Surrogate-model predictions

monoclinic HfO2 (#14), complex formed by a Si substitutional on Hf and a Be substitutional on Hf | ML-predicted HSE06 | complex binding energy (positive = bound) for neutral pair from neutral constituents 1.28 eV
tungstenite (S2W) (#194), complex formed by an interstitial Li atom and a S vacancy | ML-estimated HSE06 | complex binding energy (positive = bound) for neutral pair from neutral constituents 1.32 eV
AlN, complex formed by an interstitial Cr atom and an As substitutional on N | ML-estimated HSE06 | complex binding energy (positive = bound) for (As(N)–Cr(i)) (q = -1) from As(N) (q = 0) + Cr(i) (q = -1) 0.67 eV
CdTe, complex formed by a Na substitutional on Cd and an Ag substitutional on Cd | estimated HSE06 | complex binding energy (positive = bound) for (Ag(Cd)–Na(Cd)) (q = -1) from Ag(Cd) (q = 0) + Na(Cd) (q = -1) 0.07 eV
InP, complex formed by a Sb substitutional on In and a C substitutional on P | ML-HSE06 | complex binding energy (positive = bound) for (C(P)–Sb(In)) (q = +1) from C(P) (q = -1) + Sb(In) (q = +2) 0.88 eV
m-O2Zr, complex formed by a S substitutional on O and an In substitutional on Zr | estimated HSE06 | complex binding energy (positive = bound) for (In(Zr)–S(O)) (q = +7) from In(Zr) (q = +1) + S(O) (q = +6) 1.25 eV
GaInO4Zn (#10), complex formed by a K substitutional on In and a Cd substitutional on Ga, modeled as an ordered alloy | surrogate HSE06 | complex binding energy (positive = bound) for (Cd(Ga)–K(In)) (q = +1) from Cd(Ga) (q = 0) + K(In) (q = +1) 0.35 eV
bixbyite In2O3, complex formed by a Sc substitutional on In and a Sb substitutional on In | ML-estimated HSE06 | complex binding energy (positive = bound) for (Sb(In)–Sc(In)) (q = +2) from Sb(In) (q = +2) + Sc(In) (q = 0) 0.1 eV
tetragonal rutile O2Sn, complex formed by an interstitial Co atom and an O vacancy | ML-estimated HSE06 | complex binding energy (positive = bound) for Fermi energy at mid-gap -1.04 eV
θ-Al2O3 (#12), complex formed by an interstitial N atom and a Ga substitutional on O | ML-estimated HSE06 | complex binding energy (positive = bound) for (Ga(O)–N(i)) (q = -1) from Ga(O) (q = 0) + N(i) (q = -1) 1.02 eV
alpha-quartz SiO2 (P3221), C on O's site next to a vacancy of Si | surrogate HSE06 | complex binding energy (positive = bound) for (C(O)–V(Si)) (q = -3) from C(O) (q = -1) + V(Si) (q = -2) 3.58 eV
beta-Ga2O3 (C2/m), Be on Ga's site next to Mo on Ga's site | estimated HSE06 | complex binding energy (positive = bound) for (Be(Ga)–Mo(Ga)) (q = +1) from Be(Ga) (q = -1) + Mo(Ga) (q = +2) 0.97 eV
Si, complex formed by an interstitial Mn atom and a substitutional Zn atom | ML-estimated HSE06 | complex binding energy (positive = bound) for (Zn(Si)–Mn(i)) (q = 0) from Zn(Si) (q = -1) + Mn(i) (q = +1) 2.01 eV
OZn, complex formed by a Zn interstitial and a Ca substitutional on Zn | surrogate HSE06 | complex binding energy (positive = bound) for (Ca(Zn)–Zn(i)) (q = +2) from Ca(Zn) (q = 0) + Zn(i) (q = +2) 0.46 eV
AsGa, complex formed by an interstitial vanadium atom and a Ga vacancy | surrogate HSE06 | complex binding energy (positive = bound) for neutral pair from neutral constituents 3.09 eV
GaN, complex formed by an interstitial Mn atom and a N vacancy | ML-HSE06 | complex binding energy (positive = bound) for (V(N)–Mn(i)) (q = +3) from V(N) (q = +1) + Mn(i) (q = +2) -0.04 eV